amorphous Ti68Nb19Si9Sc4 oxide was studied in ML-r2SCAN with HSE06's shift (remark: a learned potential made the glass; this method failed a lab check), where its predicted Tauc bandgap E$_{g}$ equals 4.11 eV. the Al$_{x}$Ga$_{1-x}$N (x = 0.3125)/In$_{0.125}$Al$_{0.75}$Ga$_{0.125}$N heterojunction grown on GaN(0001) was studied in ML-HSE06+SOC (remark: this method failed a lab check), where its hole barrier from Al$_{0.3125}$Ga$_{0.6875}$N into In$_{0.125}$Al$_{0.75}$Ga$_{0.125}$N equals 0.14 eV. KLiS (P6$_{3}$/mmc) (T = 300 K) was studied in ML-r2SCAN, where its k$_{L}$ (no isotope scattering) equals 4.0 W/(m K). Within ML-r2SCAN+U, Ca4Y4Nb3Cr4PO24 (P1) is found to have a total (electronic + ionic) dielectric constant of 27.2. Within ML-r2SCAN+rVV10, cubic PtSn$_{2}$(111) on top of monoclinic As$_{2}$Se$_{3}$(010) (remark: this method failed a lab check) is found to have a separation work of 0.40 J m⁻². The (21$\bar{1}$) facet of Ti$_{3}$Ni$_{5}$ (P2/m) was studied in ML-RPBE, where its DFT-RPBE OH adsorption energy equals -1.51 eV. The (0001) facet of MoRu$_{3}$ (R$\bar{3}$m) was studied in ML-r2SCAN, where its work function φ equals 4.68 eV. Within ML-HSE06+SOC, RaAg2SiS4 (I222) is found to have an effective mass of electrons of 0.28 m0. The (101) facet of Zr$_{2}$WN$_{2}$ (P4/nmm) was studied in an ML model of the study of adsorption in HSE06+D4 (starting from r2SCAN's structures), where its HSE06+D4 adsorption energy of fluorine equals -2.76 eV. the Cu(001)/Mg$_{2}$SiO$_{4}$(100) (olivine structure) interface was studied in ML-r2SCAN+rVV10 (remark: this method failed a lab check), where its ideal work of separation (W$_{sep}$) equals 0.97 J m⁻². the Zn$_{x}$Cd$_{1-x}$Se (x = 0.375)/Al$_{0.625}$Ga$_{0.375}$As$_{0.3125}$Sb$_{0.6875}$ heterojunction grown on GaSb(110) was studied in ML-HSE06+SOC (remark: this method failed a lab check), where its hole barrier from Zn$_{0.375}$Cd$_{0.625}$Se into Al$_{0.625}$Ga$_{0.375}$As$_{0.3125}$Sb$_{0.6875}$ equals -1.15 eV. the a-SiO$_{2}$/a-HfO$_{2}$ heterostructure with a ternary oxide interlayer of 75 cation% Sc and 25 cation% Y was studied in ML-r2SCAN (remark: a learned potential made the glass; this method failed a lab check; the HfO2 is largely crystalline), where its gate threshold voltage shift equals -0.188 V.